Surrogate-model predictions

Q: What does surrogate r2SCAN give for As migration by the vacancy mechanism in ZrO2 (P21/c) (monoclinic, on O's site, paired with a vacancy of O, charge -1)?
A: The migration barrier is 2.86 eV.